According to ML-r2SCAN+rVV10, amorphous indium zinc gallium oxide (Zn/(In+Zn+Ga) = 0.26, Ga/(In+Zn+Ga) = 0.11) (remark: a learned potential made the glass) has a formation energy relative to the pure elements of -1.75 eV/atom.